Rough figures, taken from calculations and perturbed at random

Crystal	Symmetry	System	Method	Remark	Result
diamond-cubic Ge	-	N on Ge's site next to interstitial O	approximate HSE06	-	transition level below conduction band (0/-1) 0.49 eV
monoclinic ZrO2	P21/c	1NN complex of the Ti-on-Zr substitution with substitutional C on the O site	approximate HSE06	some electrons of C_O–Ti_Zr(-3) may be the host's own	E_C − ε(-2/-3) 0.77 eV
silicon	-	S_Si-Sn_Si complex	approximate HSE06	-	ε(+2/+1) measured down from the conduction band edge 0.24 eV
α-quartz SiO2	-	Sn_Si substitutional defect next to substitutional N on the O site	approximate HSE06	-	CBM-referenced depth of ε(+1/0) 6.5 eV